Estimates, from a fitted model

For each compound: ML-estimated heat of formation [eV/atom]; ML-estimated volume per atom V₀ [Å³ per atom]
Ga2Pd: -0.51 16.7
Cs3Sb0.34Bi1.66Cl9: -1.61 33
Ni2 O5 Y2: -2.69 11.6
Tm0.4Ga1.6O3: -2.61 11.5
Cr3BiCl12: -1.30 24
Cd3Ni5: -0.03 14.0
Hf0.1Zr0.9Br3.23: -1.62 31
SeTe1.92S0.08: -0.01 30
PrNd2Rh3O9: -2.43 12.2
Al3 K1 (Pnma, orthorhombic): -0.08 25
Ag1 F4 Sc1: -3.20 13.0
O8 Se2 Sn1 (Pbca, orthorhombic): -0.98 14.2
Ca3Dy2Zr3Si4Pt4: -0.99 21
Co1 Y2: -0.16 24
Ni2 O4 Ti1: -2.13 10.3
Na0.94K0.06Br: -1.88 27
Eu1 Mg1 O3: -3.05 11.6
Fe2 O7 Si2: -2.46 11.0
Mg1 Na1: 0.02 30
Cu1 O6 (Pnma, orthorhombic): -0.06 13.3
Cs1 H3 Mg1: -0.35 17.5
Fe1 Yb3: -0.05 29
FeAs3S9: -0.19 23
Bi3 Y1: -0.52 29